Estimates, from a fitted model

# ML-estimated formation enthalpy [eV atom⁻¹]; ML-estimated incompressibility [GPa]; ML-estimated thermal conductivity [W/(m K)]; ML-estimated modulus of elasticity [GPa]; ML-estimated atomic volume [Å³]
GdTi10Os2: -0.27 130 6.9 140 17.55
MgH1.88F0.12 (P42/mnm, No. 136): -0.45 57 9.0 90 10.02
LiNbCoF9: -2.86 24 1.36 46 12.86
LiNdF4: -4.04 78 4.09 90 12.46
LaAlNi3.9Rh0.1: -0.48 130 20.9 150 14.94
TiGaFe5Co5: -0.19 180 27.2 200 12.11
Na2Nd2V2O9: -2.94 78 2.51 90 14.11
H12SO3F12: -1.59 10 1.13 14 10.14
Ho3Nb2: -0.03 66 9.0 64 25.4
CaBrN (R3m, No. 160): -1.44 34 3.08 45 21.5
MnAg2GeS4: -0.51 59 0.64 47 22.0
N6Br4O2: 0.18 9 1.60 12 21.9
TiB4: -0.59 240 55 480 8.19
Mg2H16Se2CO17: -1.31 30 1.11 39 9.52
Na0.94Ag0.06Br: -1.77 20 1.40 27 27.0
InFeCu2: 0.05 110 31.6 100 14.02
P2Se2O3: -1.23 13 3.21 24 20.8
FeI3: -0.30 13 1.11 20 35.6
NbSi: -0.64 200 28.8 300 15.33
Y3Hf2I17: -1.33 12 0.65 19 40.7
SiZn (P4/nmm, No. 129): 0.02 79 38.3 110 16.64
Eu2PtNF3: -2.67 90 2.32 100 15.60
Mn2.4Mo0.6N1.95: -0.46 180 15.4 270 10.19
Al2FeGe: -0.25 120 12.2 160 14.56
Yb2Pb2O7: -2.29 170 1.99 180 13.36
Li2YBSeO7: -2.41 90 2.65 120 11.14
MnTlCl3: -1.44 30 0.77 35 25.5
CuSb: -0.03 71 36.8 77 19.56
BiS0.8IO0.2: -0.49 26 0.64 35 29.2
K2Zr4O9: -3.43 120 3.66 150 14.44
Na3AsSe4: -0.81 23 0.94 19 25.3
Y2Mg2Pd: -0.47 58 13.8 61 24.3